The following values are all machine-learning estimates of the named functional's results, rather than calculations or measurements. Some random noise has been added.

For the defect-pair binding energy of a complex of Sc substituting for Al and the Mo_i defect at nearest-neighbour separation in AlN (remark: all defects neutral), estimated HSE06 yields 0.9 eV.
If estimated HSE06 is used for substitutional Si on the Ga site in the first coordination shell of one Ba atom in place of a host Ga atom in β-Ga2O3, the resulting defect binding energy (pair and separate parts all uncharged, positive means bound) is about 3.2 eV.
We report the estimated r2SCAN work of adhesion (energy per area to part the interface into relaxed surfaces, leaving the impurity where the energy is lower) for the Sr(111)/W-ended tungsten carbide-type WC(0001) junction incorporating 5.1 atoms of C per square nanometre (remark: not checked against measurements) as about 2.7 J/m².
In the estimated r2SCAN description of one Zr atom in an interstitial position at the Si(001) face beneath a layer of Cu2As (remark: an idealized interface), the interfacial dopant segregation energy is -2.10 eV.
The estimated HSE06 number for the binding energy (drop in energy from two distant neutral defects to one neutral pair) of B at an interstitial site with the C_O substitutional defect as its nearest neighbour in ZnO (P63mc) is 4.1 eV.
Within the estimated r2SCAN approximation, the minimum segregation energy (interface minus semiconductor interior, at the most favourable site) for B at an interstitial site at the plane of contact between Er3Si5 and Si(110) (remark: an idealized interface) takes the value about -4.7 eV.
Estimated work of separation (relaxed separated slabs minus the joined interface, per unit area, with the impurity on its preferred side) for the Cu(111)/zircon-type HfSiO4(100) stack with 5.1 atoms of C per square nanometre between the layers (remark: this method failed a lab check: a work of adhesion's change between two substrates) (estimated r2SCAN+rVV10): 0.7 J/m2.
Within the estimated HSE06 approximation, the pair binding energy (neutral charge states, negative if unbound) for the Ni_Si substitutional defect paired with Se at a site normally held by C at nearest-neighbour distance in 3C-SiC takes the value about 3.68 eV.
We consider one Au atom in an interstitial position at the interface between Lu and SiGe(001) (remark: an idealized interface), for which the estimated r2SCAN best-site segregation energy is -3.38 eV.
The estimated HSE06 functional places the pairwise binding energy for a substitutional Pt atom with interstitial Li as its nearest neighbour in silicon (remark: all defects neutral) at 1.0 eV.
The segregation energy (energy change on moving the dopant from inside the semiconductor to its most stable interface site) that estimated r2SCAN assigns to a single Zn atom replacing Si sitting between the Be5Au (relaxed from COD 1510596) film and the Si(001) surface (remark: an idealized interface) is about -2.5 eV.
Within the estimated HSE06 approximation, the pairwise binding energy for a substitutional Al atom and the Cu interstitial in adjacent positions in the Si lattice (remark: all defects neutral) takes the value 1.3 eV.
For a pair of adjacent defects in Si2N2O (Cmc21) comprising substitutional Bi on the O site and Cu on the Si sublattice, the pair dissociation energy (energy needed to split the neutral pair into isolated neutral defects) expected from estimated HSE06 is 4.7 eV.
